# Output of a DFT surrogate for known or invented materials (not first-principles results)

| crystal | space group | method | bulk/shear modulus ratio |
|---|---|---|---|
| C22H24F2O8 | #2 | ML-r2SCAN+rVV10 | 2.46 |
| As2Ir2PbS7 | #157 | ML-r2SCAN+rVV10 | 1.78 |
| Ni3B | P6322 | ML-DFT (r2SCAN) | 3.31 |
| HfPd12Sn3 | #123 | ML-DFT (r2SCAN) | 2.53 |
| Ba3SrSc2Sb2O12 | R3 | ML-DFT (r2SCAN) | 1.68 |
| La2Al4Ni3O12 | #2 | ML-r2SCAN+U | 1.92 |
| VScC | #12 | ML-r2SCAN+rVV10 | 1.98 |
| HfYAl | P63/mmc | ML-DFT (r2SCAN) | 1.62 |
| Cd2ScMoO6 | P1 | ML-r2SCAN+U | 2.43 |
| ordered SrZr0.5Ti0.5N2 | #129 | ML-DFT (r2SCAN) | 2.43 |
| Sc2Ti5BeB2 | #127 | ML-DFT (r2SCAN) | 1.63 |
| YCo4Sn4Ga2 | #121 | ML-DFT (r2SCAN) | 1.73 |
| ZrTaMo2Co2 | Fmm2 | ML-DFT (r2SCAN) | 2.91 |
| CrVF8 | #6 | ML-r2SCAN+U | 1.229 |
| LaPd6Sn4 | #187 | ML-DFT (r2SCAN) | 4.83 |
| Rb3SbF6 | P21/c | ML-r2SCAN+rVV10 | 3.15 |
| AgCd2InO4 | I-42m | ML-DFT (r2SCAN) | 7.05 |
| RbHgBa3 | #221 | ML-r2SCAN+rVV10 | 1.89 |
| Ni2InAl2 | #135 | ML-DFT (r2SCAN) | 1.87 |
| Ba2PdSi | #160 | ML-r2SCAN+rVV10 | 3.18 |
| SrMg6Co2 | P4/mmm | ML-DFT (r2SCAN) | 1.69 |
| Ti7H8N2O4S | P-1 | ML-r2SCAN+rVV10 | 1.77 |
| Hf3Co2Zn | #123 | ML-DFT (r2SCAN) | 1.94 |
| Nb3Zn7 | C2/m | ML-DFT (r2SCAN) | 2.24 |